Surrogate-model predictions

| crystal | space group | system | functional | result |
|---|---|---|---|---|
| wurtzite GaN | - | complex of C substituting for Ga and a Cl atom at an interstitial site | ML-predicted HSE06 | binding energy, neutral complex from neutral partners 3.02 eV |
| quartz (SiO2) | P3221 | Sb_Si-O_i pair | surrogate HSE06 | energy lowering upon pairing, Sb_Si(-1) + O_i(-2) → Sb_Si–O_i(-3) -0.67 eV |
| monoclinic HfO2 | - | nitrogen substituting for oxygen next to nitrogen in place of one oxygen atom | ML-estimated HSE06 | neutral binding energy 1.63 eV |
| B4 ZnO | - | Fe in place of one Zn atom beside F in place of one O atom | estimated HSE06 | energy lowering upon pairing, F_O(+1) + Fe_Zn(0) → F_O–Fe_Zn(+1) 0.08 eV |
| wurtzite AlN | P63mc | O on the N sublattice and one Cl atom in place of a host N atom side by side | ML-estimated HSE06 | pair binding energy (Cl_N(0) + O_N(+1) → Cl_N–O_N(+1)) 1 eV |
| Si-I | - | Sb on Si's site next to interstitial Na | surrogate HSE06 | complex binding energy for total charge 0 -0.05 eV |
| zinc-blende GaAs | - | Cu substituting for Ga and Ca on the Ga sublattice side by side | ML-HSE06 | energy gain upon Ca_Ga(-1) + Cu_Ga(0) + h⁺ → Ca_Ga–Cu_Ga(0) 0.26 eV |
| cubic BN | - | nearest-neighbour configuration of substitutional S on the N site and an interstitial Cr atom | ML-HSE06 | binding energy (positive if they attract) (S_N(+1) + Cr_i(0) → S_N–Cr_i(+1)) 0.39 eV |